{"compound": "tetragonal Al2BiP", "space_group": "I-42d", "system": "point defect Zn_{Al}", "method": "an ML model of the study of a defect (r2SCAN+rVV10, against HSE06's band edges)", "remark": "further charges may be stable", "E_f(defect) at EF = (EV + EC)/2 for the most favorable chemical potentials [eV]": 0.38}
{"compound": "La2NiPtO6", "space_group": "P21/c", "system": "Pt on La's site, in the growth that favours it most", "method": "ML-r2SCAN with HSE06 band edges", "remark": "further charges may be stable", "defect formation enthalpy with the Fermi energy at midgap [eV]": 2.48}
{"compound": "triclinic CuZn3InS5", "space_group": "P1", "system": "point defect Al_{Zn}, in the growth that favours it most", "method": "ML-r2SCAN with HSE06 band edges", "remark": "further charges may be stable", "defect formation enthalpy with the Fermi energy at midgap [eV]": 0.10}
{"compound": "MgBe4Te5", "space_group": "I-4m2", "system": "Mg on Te's site, in the growth that favours it most", "method": "ML-r2SCAN+rVV10 with HSE06 band edges", "remark": "further charges may be stable", "defect formation enthalpy with the Fermi energy at midgap [eV]": 3.48}
{"compound": "tetragonal barium titanium oxide", "space_group": "I4/mcm", "system": "point defect V_{Ti}, in the growth that favours it most", "method": "ML-r2SCAN with HSE06 band edges", "remark": "further charges may be stable", "defect formation enthalpy with the Fermi energy at midgap [eV]": 2.00}
{"compound": "monoclinic Sr3O2(SO4)", "space_group": "P21/m", "system": "point defect H_{i}, in the growth that favours it most", "method": "ML-r2SCAN with HSE06 band edges", "remark": "further charges may be stable", "defect formation enthalpy with the Fermi energy at midgap [eV]": 0.79}
{"compound": "Cu6Zn3Sn3Se4S8", "space_group": "Cm", "system": "Li on Zn's site, in the growth that favours it most", "method": "ML-r2SCAN with HSE06 band edges", "remark": "further charges may be stable", "defect formation enthalpy with the Fermi energy at midgap [eV]": 0.19}
{"compound": "monoclinic HgZn2Te3", "space_group": "Cc", "system": "point defect Te_{i}, in the growth that favours it most", "method": "ML-r2SCAN+rVV10 with HSE06 band edges", "remark": "further charges may be stable", "defect formation enthalpy with the Fermi energy at midgap [eV]": 2.27}